NbCo5Ga4 (space group Pna21) by ML-r²SCAN → bandwidth of hyperbolic dispersion 0.000 eV
Ga8H10N4O2 (space group P21/c) by ML-r2SCAN+rVV10 shifted to the HSE06 gap → refractive index extrapolated to infinite wavelength 1.93
HfSn(AsO4)2 (space group P1) by ML-r2SCAN shifted to the HSE06 gap → photovoltaic efficiency limit of a 0.5 μm film from direct optical transitions 0.0 %
Co3Pt (space group P-4m2) by ML-r²SCAN → mean phonon frequency 182 cm^-1
La10Sn4C3 (space group I4/mmm) by ML-r²SCAN → bulk modulus 58 GPa
La2Pt7Rh12 (space group P-6) by ML-r²SCAN → atomisation energy per atom including spin-orbit effects 5.39 eV per atom
Cs6LaY4ScSe12 (space group P21) by ML-r2SCAN+rVV10 → effective hole mass for density of states calculations 2.07 m_e
YNbO4 (space group C2/c) by ML-r²SCAN → average longitudinal optical (LO) phonon energy 69.5 meV
Ni5Au2V (space group I4/mmm) by ML-r²SCAN → average volume per atom 12.5 Å³ per atom
Ti2AlN(0001) on top of CeO2(111) by ML-r2SCAN+rVV10 → interface dipole 0.50 eV
LaHfO2N (lanthanum hafnium oxynitride) (space group I212121) by ML-r²SCAN → average longitudinal optical (LO) phonon energy 66.8 meV
(1 0 1)-oriented Sc4HO2 surface (space group P-42m) by ML-r²SCAN → average surface stress (fxx + fyy)/2 (positive in tension) 0.76 N/m
Rb4Tb3DyTe8 (space group R-3m), at 300 K by ML-r²SCAN → phonon thermal diffusivity 1.68 mm²/s
Y3Mg7Rh (space group P63/mmc) by ML-r²SCAN → lattice vibrational free energy at 1000 K -402 meV atom⁻¹
Au3Sn4As (space group Cmmm) by ML-r²SCAN → position of the lowest plasmon resonance 12.4 eV
Sc3HfZr4 (space group Pmm2) by ML-r²SCAN → reflectance at the local minimum of the reflection spectrum 52.8 %
Ba2InF7 (space group Pnma) by ML-DD-r2SCANH with spin-orbit coupling → DD-r2SCANH minimum direct gap minus fundamental gap 0.009 eV
SrTiNiAs2 (space group I-4m2) by ML-r²SCAN → σ_abs/V for a small spherical nanoparticle in water at λ = 700–1350 nm 4.59 μm²/μm³
TiScCo2 (space group P4/mmm) by ML-r²SCAN → P(EF) 63 %
K2UO4 (potassium uranate) (space group Pbam) by ML-r²SCAN → lattice vibrational free energy at 50 K 49.9 meV atom⁻¹
B2SnTeO6 (space group P21/c) by ML-r2SCAN+U → Debye characteristic temperature from the first moment of the phonon spectrum 961 K
Zr2CrGa8 (space group P4/mmm) by ML-r²SCAN → daylight transmittance of a 10 nm film 19.2 %
Ba3ZnPtO6 (space group R-3c) by ML-r²SCAN → electron mass m* in the basal (ab) plane 7.4 m_e
Co8Al (space group I4/mmm) by ML-r²SCAN → ωp,max 5.90 eV
HgCdTe2(001) [zincblende (100)] on top of SnO(001) by ML-r2SCAN+rVV10 → shortest interatomic distance across the interface 3.43 angstrom
CaO2H2(0001)/BaSe(100) interface by ML-r2SCAN+rVV10 with HSE06 band edges → conduction band discontinuity ΔEc (positive if higher in CaO2H2) 1.09 eV
Zr2CoSn2 (space group C2/m) by ML-r²SCAN → electrical resistivity times electron mean free path (ρ·λ) for transport along the best axis 32.0 ×10⁻¹⁶ Ω m²
KBiGeTe3 (space group P21/c) by ML-r2SCAN+rVV10 → estimated minimum direct energy gap 1.16 eV
Sr5Cu (space group C2/m) by ML-r²SCAN → net magnetization 0.012 T
ordered Sr0.75Ca0.25MnF4 (space group P4/nbm) by ML-r2SCAN+U → effective hole mass for density of states calculations 13.2 m_e
Cu6Bi2B5PS7 (space group Pmc21) by ML-r2SCAN+rVV10 → conduction-band effective mass along c 0.58 m_e
CsC4O3N2H4I (space group P-1) by ML-r2SCAN + SOC → conduction band spin-splitting energy 0.0 meV